Machine-learning estimates, not calculations

ML-estimated r²SCAN+rVV10 gives PdCoO<sub>2</sub> (01-15) (R-3m) on a Fe<sub>4</sub>N (100) (Pm-3m) substrate a work of separation of 4.31 J/m². ML-estimated r²SCAN+rVV10 gives P63/mmc WSe2(0001) on R-3m KBiS2(11-20) a work of separation of 0.33 J/m². ML-estimated r²SCAN+rVV10 predicts that RbDyO<sub>2</sub> (10-14) (R-3m) on a Rb<sub>2</sub>S (110) (Fm-3m) substrate has a work of separation of 0.49 J/m². ML-estimated r²SCAN+rVV10 predicts that Ni(001) on Si3N4(10−10) (α-silicon nitride structure) (remark: this method failed its lab check) has a work of separation of 2.72 J/m². ML-estimated r²SCAN+rVV10 predicts that TaRu (110) (P4/mmm) on a TiSe (10-10) (P6<sub>3</sub>/mmc) substrate has a work of separation of 2.63 J/m². ML-estimated r²SCAN+rVV10 gives Au<sub>2</sub>O<sub>3</sub> (110) (Fdd2) on a Sr<sub>2</sub>NBr (10-14) (R-3m) substrate a work of separation of 3.11 J/m². ML-estimated r²SCAN+rVV10 predicts that B (10-11) (R-3m) on a La<sub>4</sub>O<sub>4</sub>Se<sub>3</sub> (100) (Amm2) substrate has a work of separation of 1.4 J/m². ML-estimated r²SCAN+rVV10 gives Fm-3m NaH(100) on I4/mcm BaTe2(112) a work of separation of 0.37 J/m². ML-estimated r²SCAN+rVV10 gives IrGe (011) (Pnma) on a Nb<sub>2</sub>O<sub>5</sub> (100) (C2/c) substrate (remark: this method failed a lab check: work of separation) a work of separation of 0.8 J/m². ML-estimated r²SCAN+rVV10 gives SrF<sub>2</sub> (110) (Fm-3m) on a Cu<sub>3</sub>TaTe<sub>4</sub> (110) (P-43m) substrate a work of separation of 0.47 J/m². ML-estimated r²SCAN+rVV10 gives Ti<sub>2</sub>O (0001) (P-3m1) on a Nb (110) (Im-3m) substrate a work of separation of 4.44 J/m². ML-estimated r²SCAN+rVV10 gives P63mc BeO(10-10) on I-42d ZnSnP2(101) a work of separation of 0.41 J/m². ML-estimated r²SCAN+rVV10 predicts that Rb<sub>2</sub>O (111) (Fm-3m) on a SrMg<sub>2</sub>Sb<sub>2</sub> (0001) (P-3m1) substrate has a work of separation of 1.27 J/m². ML-estimated r²SCAN+rVV10 gives WN (0001) (P-6m2) on an Al (111) (Fm-3m) substrate a work of separation of 5.4 J/m². ML-estimated r²SCAN+rVV10 predicts that VTc (110) (Pm-3m) on a Ba<sub>4</sub>As<sub>2</sub>O (001) (I4/mmm) substrate (remark: this method failed a lab check: work of separation) has a work of separation of 1.53 J/m². ML-estimated r²SCAN+rVV10 gives NbAu<sub>2</sub> (10-10) (P6/mmm) on a CaMg<sub>2</sub>N<sub>2</sub> (0001) (P-3m1) substrate (remark: this method failed a lab check: work of separation) a work of separation of 2.42 J/m². ML-estimated r²SCAN+rVV10 predicts that Au(111) on ReB2(11−20) (rhenium diboride structure) (remark: this method has passed no lab check, and failed one on pairs that react) has a work of separation of 3.14 J/m². ML-estimated r²SCAN+rVV10 predicts that I4/mmm NbGa3(001) on Pm-3m SmRh(100) has a work of separation of 3.81 J/m². ML-estimated r²SCAN+rVV10 gives NbN (100) (Fm-3m) on a ZnP<sub>2</sub> (001) (P4<sub>3</sub>2<sub>1</sub>2) substrate (remark: this method failed a lab check: work of separation) a work of separation of 1 J/m². ML-estimated r²SCAN+rVV10 predicts that Al(001) on HfO2(001) (baddeleyite structure) (remark: this method failed a lab check: a work of adhesion's change between two substrates) has a work of separation of 1.28 J/m². ML-estimated r²SCAN+rVV10 gives Mg<sub>3</sub>NF<sub>3</sub> (100) (Pm-3m) on a SrCl<sub>2</sub> (111) (Fm-3m) substrate a work of separation of 0.4 J/m². ML-estimated r²SCAN+rVV10 gives Pbcn V2C(110) on Pm-3m Cu3Au(100) a work of separation of 3.95 J/m². ML-estimated r²SCAN+rVV10 predicts that HfW<sub>2</sub> (100) (Fd-3m) on a Rb<sub>2</sub>Se<sub>3</sub> (010) (Cmc2<sub>1</sub>) substrate (remark: this method failed a lab check: work of separation) has a work of separation of 2.34 J/m². ML-estimated r²SCAN+rVV10 gives P6/mmm CoSn(10-10) on Cmcm CrB(010) a work of separation of 3.55 J/m². ML-estimated r²SCAN+rVV10 gives Cr<sub>5</sub>B<sub>3</sub> (001) (I4/mcm) on an AlP (100) (F-43m) substrate (remark: this method failed a lab check: work of separation) a work of separation of 4.52 J/m². ML-estimated r²SCAN+rVV10 gives a film of Sb (0001) on CaSnO<sub>3</sub> (001) (orthorhombic perovskite type) (remark: this method failed a lab check: a work of adhesion's change between two substrates) a work of separation of 0.44 J/m². ML-estimated r²SCAN+rVV10 gives Ba<sub>2</sub>ZnSb<sub>2</sub> (110) (Ibam) on a Ba<sub>2</sub>ZnBi<sub>2</sub> (011) (Ibam) substrate a work of separation of 1.07 J/m². ML-estimated r²SCAN+rVV10 predicts that a film of Os (0001) on OsO<sub>2</sub> (101) (rutile type) (remark: this method has passed no lab check, and failed one on pairs that react) has a work of separation of 3.18 J/m². ML-estimated r²SCAN+rVV10 predicts that Al (100) (Fm-3m) on an In (101) (I4/mmm) substrate has a work of separation of 1.3 J/m². ML-estimated r²SCAN+rVV10 gives LuS (100) (Fm-3m) on a TlSbTe<sub>2</sub> (11-20) (R-3m) substrate (remark: this method failed a lab check: work of separation) a work of separation of 0.96 J/m². ML-estimated r²SCAN+rVV10 predicts that Pm-3m NbIr3(100) on F-43m AlP(100) (remark: this method failed a lab check: work of separation) has a work of separation of 4.29 J/m². ML-estimated r²SCAN+rVV10 gives Mo<sub>3</sub>Si (100) (Pm-3n) on a HfB<sub>2</sub> (11-20) (P6/mmm) substrate a work of separation of 5.05 J/m².